Task: estimate the ML-r2SCAN meta-GGA result for CaPdCu2 (Cmcm).
Answer: imaginary dielectric function ε$_2$ (interband only) at 1 eV 26.7

Task: estimate the ML-r2SCAN meta-GGA result for RuPdAl2 (P4/mmm).
Answer: incompressibility K 198 GPa

Task: estimate the ML-r2SCAN meta-GGA result for Li2AcLaNi2AgSn (P3m1).
Answer: L* value 76.8

Q: What does ML-r2SCAN meta-GGA give for Ti13Zr3 (Amm2)?
A: The characteristic Debye temperature Θ is 382 K.